At the ML model of a dielectric-dependent hybrid+SOC level, La0.5Y0.5Al0.5In0.5O3/SrZrO3 on SrSnO3(001) (remark: this method failed a lab check) shows an Ev(La₀.₅Y₀.₅Al₀.₅In₀.₅O₃) - Ev(SrZrO₃) of 0.41 eV.
According to ML-DFT-r2SCAN, a crystalline MoTiN₂/a-SiO₂ stack (remark: a learned potential made the glass) has an unrelaxed interfacial separation energy per unit area of 0.83 J/m2.